These calculated values have been blurred a little, so none is exact

zinc-blende InP (F-43m), S atom occupying a P site next to the In vacancy by approximate HSE06 (remark: S_P–v_In can rearrange into a lower defect; v_In(0) can rearrange into a lower defect; the host may rearrange around v_In(0); v_In can rearrange into a lower defect) => binding energy (positive if they attract) (between neutral defects) 1.8 eV
silicon, Pt on Si's site next to interstitial H by approximate HSE06 => energy released by the reaction Pt_Si(0) + H_i(+1) → Pt_Si–H_i(+1) 1.66 eV
β-Si3N4, Hf-on-Si substitution directly beside an empty Si lattice site by approximate HSE06 (remark: the host may rearrange around Hf_Si–v_Si(-1); Hf_Si–v_Si can rearrange into a lower defect; v_Si can rearrange into a lower defect) => binding energy for Hf_Si(0) + v_Si(-1) → Hf_Si–v_Si(-1) 1.23 eV
HfZrO4 (Pc), Al_Hf-V_O pair, an ordered alloy by approximate HSE06 => binding energy in the neutral charge state 3.38 eV
wurtzite GaN, Fe substituting for Ga and the H_i defect side by side by approximate HSE06 => neutral-state association energy 2.29 eV
α-quartz SiO2, first-neighbour pair formed by a single Zr atom replacing Si and a vacancy left by a missing O atom by approximate HSE06 (remark: Zr_Si–v_O(+2) may not be converged) => binding energy with the Fermi level at the valence band's top 1.83 eV
wurtzite BeO, Li_Be-H_i complex by approximate HSE06 => charge-conserving binding energy for Li_Be(0) + H_i(+1) → Li_Be–H_i(+1) 0.7 eV
wurtzite AlN, vacant aluminum site beside hafnium in place of one aluminum atom by approximate HSE06 (remark: v_Al can rearrange into a lower defect) => complex binding energy for total charge +2 -0.51 eV
orthorhombic Si2N2O, complex of Al replacing a Si atom and C on the N site by approximate HSE06 (remark: the host may rearrange around Al_Si–C_N(+2)) => binding energy (positive if they attract) (Al_Si(+1) + C_N(+1) → Al_Si–C_N(+2)) 2.15 eV
monoclinic ZrO2 (P21/c), Ge on Zr's site next to Ta on Zr's site by approximate HSE06 => binding energy with the Fermi level at the host's own trapped hole's level 0.01 eV
fluorite CaF2, complex of substitutional O on the F sublattice and a F vacancy by approximate HSE06 => energy released by the reaction O_F(-1) + v_F(+1) → O_F–v_F(0) 0.88 eV
beta-Ga2O3 (C2/m), one F atom in place of a host O atom and the Li_Ga substitutional defect on neighbouring sites by approximate HSE06 => binding energy for E_F pinned at mid-gap 1.6 eV
monoclinic HfO2, Ca on Hf's site next to N on O's site by approximate HSE06 => binding energy associated with Ca_Hf(-2) + N_O(+4) → Ca_Hf–N_O(+2) 2.24 eV
cubic Y2O3, nearest-neighbour configuration of Si occupying one Y site and Si substituting for Y by approximate HSE06 => binding energy at E_F = mid-gap 0.61 eV
ZB GaAs, Si-on-As substitution with the Be-on-Ga substitution as its nearest neighbour by approximate HSE06 => binding energy at E_F = mid-gap -0.32 eV
alpha-Al2O3, 1NN complex of Zn at a site normally held by Al with Ca substituting for Al by approximate HSE06 => charge-conserving binding energy for Ca_Al(-1) + Zn_Al(0) → Ca_Al–Zn_Al(-1) 0.64 eV